These calculated values have been blurred a little, so none is exact

- 3C-SiC (F-43m), vacancy of C next to interstitial H: approximate hybrid DFT (HSE06) (remark: the atom fills the vacancy) trap level Et − Ev (3+/+) 1.24 eV
- monoclinic HfO2 (P2_1/c), Ta–Al complex (Ta_Hf–Al_Hf): approximate hybrid DFT (HSE06) acceptor ionization energy (0/-) 4.87 eV
- HfZrO4 (Pc), La on Zr's site next to Sr on Hf's site, an ordered alloy: approximate hybrid DFT (HSE06) acceptor ionization energy (0/-) 0.61 eV